Surrogate-model predictions (not simulated directly):

[ML-r²SCAN+rVV10] TaSi2(0001)/rhombohedral Ga2O3(0001) junction (remark: this method failed a lab check): work of separation = 1.84 J m⁻²
[ML-r²SCAN with HSE06's shift] amorphous (Al2O3)0.46(MgO)0.277(ZrO2)0.19(SiO2)0.073 (remark: a learned potential made the glass; this method failed a lab check): predicted optical band gap (Tauc) = 5.65 eV
[ML-r²SCAN+D3] amorphous Ge32Sb15Se32S21 (remark: a learned potential made the glass): E_form = -0.15 eV atom⁻¹
[ML-DFT (r2SCAN)] La2Y2Ga2O9 (C2/c, No. 15): effective mass of electrons = 0.52 mₑ
[ML-BEEF-vdW, on RPBE's structures] Sc2N(110) surface (P42/mnm, No. 136): N adsorption energy (BEEF-vdW) = -2.78 eV
[ML-r²SCAN+rVV10 with HSE06 band edges] ZrO2-terminated BaZrO3(001) with a Pb(111) overlayer: barrier height ΦBn = 1.69 eV
[an ML model of a dielectric-dependent hybrid with spin–orbit coupling] SrZrxTi1−xO3 (x = 0.5)/KxAg1−xTaO3 (x = 0.5) heterojunction on a (001) KTa0.25Nb0.75O3 substrate (remark: this method failed a lab check): valence-band offset (SrZr0.5Ti0.5O3 minus K0.5Ag0.5TaO3) = -0.36 eV
[ML-r²SCAN+U] MgNbCrO4 (Imma, No. 74): effective mass of electrons = 1.51 mₑ
[ML-DFT (r2SCAN)] Fe on ZnS(110): interfacial energy = 3.50 J m⁻²
[ML-DFT (r2SCAN)] La2PdPt6B (R-3m), (01-15) surface: electron work function = 4.08 eV
[ML-RPBE] Y4As3S(010) surface (Cmmm, No. 65): adsorption energy of atomic nitrogen at the GGA-RPBE level = 0.85 eV
[ML-r²SCAN, averaged at 300 K, over all directions] CaB2N6 (Fmm2, No. 42): ⟨mh*⟩ = 1.71 mₑ
[ML-DFT (r2SCAN)] Li2GeSe3 (P31m, No. 157): enthalpy of formation = -0.82 eV atom⁻¹
[ML-DFT (r2SCAN)] Mg5Rh3(111) surface (Cmmm, No. 65): electron work function = 3.69 eV
[ML-DFT (r2SCAN)] Sr7Mg2N6 (R-3m, No. 166): compression modulus = 62 GPa
[ML-DFT (r2SCAN)] SmMnPt5 (P4/mmm) (remark: 4f levels left out): predicted band gap = 0.00 eV